Approximate values from a learned model (not first-principles results).

Q: What does ML-r2SCAN+rVV10 give for Sr2CdZnS4 (space group Pmn21) (temperature: 300)?
A: The isotopically pure average lattice thermal conductivity at 300 K (r2SCAN, BTE) is 2.22 W/m·K.

Q: What does ML-DFT-r2SCAN give for HfNi2Ga on 6H-SiC(000-1)?
A: The areal energy density of the interface is 1.41 J/m².

Task: estimate the ML-DFT-r2SCAN result for MgHf2ZrIr4 (space group R-3m).
Answer: E_form -0.90 eV/atom

Q: What does ML-HSE06+SOC give for MgS0.4375Te0.5625/Al0.375Ga0.625As0.1875Sb0.8125 on In0.75Al0.25As(001) (remark: this method failed a lab check)?
A: The ΔE_c (Al0.375Ga0.625As0.1875Sb0.8125 relative to MgS0.4375Te0.5625) is -0.22 eV.

Task: estimate the ML-DFT-r2SCAN result for C44H24N4 (space group P-1).
Answer: electronic contribution to the dielectric constant from r2SCAN 4.18

Q: What does ML-HSE06+SOC give for Si1−xGex (x = 0.71875)/Si1−xSnx (x = 0.03125) on Si0.3125Ge0.6875(001) (remark: this method failed a lab check)?
A: The ΔE_c (Si0.96875Sn0.03125 relative to Si0.28125Ge0.71875) is -0.59 eV.

Task: estimate the ML-HSE06+SOC result for InxGa1−xAs (x = 0.8125)/Al0.4375Ga0.5625As0.4375Sb0.5625 on In0.9125Al0.0875As(001) (remark: this method failed a lab check).
Answer: ΔE_c (Al0.4375Ga0.5625As0.4375Sb0.5625 relative to In0.8125Ga0.1875As) 0.94 eV

Q: What does ML-DFT-r2SCAN give for Ti6GeSi2 (space group P-62m)?
A: The estimated energy gap is 0.00 eV.

Q: What does ML-DFT-HSE06 give for an O vacancy in NdScO3 (space group Pnma) (remark: further charges may be stable; 4f levels left out)?
A: The (+1/0) CTL above the VBM is 4.07 eV.

Q: What does ML-r2SCAN+U give for BeTcO3 (space group Cmcm)?
A: The average electron effective mass is 2.09 m_e.

Q: What does ML-HSE06+SOC give for AlxGa1−xAs (x = 0.125)/AlxGa1−xAs (x = 0.0625) on AlP0.75Sb0.25(001) (remark: this method failed a lab check)?
A: The ΔE_c (Al0.0625Ga0.9375As relative to Al0.125Ga0.875As) is -0.04 eV.

Q: What does ML-DFT-r2SCAN give for Cu3IrP4 (space group Immm)?
A: The bare plasma frequency ω_pl is 3.74 eV.